KBe4P3 (space group R-3m, no. 166) / ML-r²SCAN / electron Fröhlich coupling constant 0.72
TmAl3C3 (space group P63/mmc, no. 194), C_{Al} / ML-HSE (remark: further charges may be stable; 4f levels left out) / (+/0) charge transition level below the CBM 0.02 eV
ZrTa2AlC2 (space group P63/mmc, no. 194) / ML-r²SCAN / ε2^inter(0.75 eV) 22.2
Ga4W3Se6O6 (space group I-42m) / ML-r2SCAN+rVV10 and r2SCAN / magnitude of the piezoelectric charge constant under hydrostatic pressure 0.05 pC/N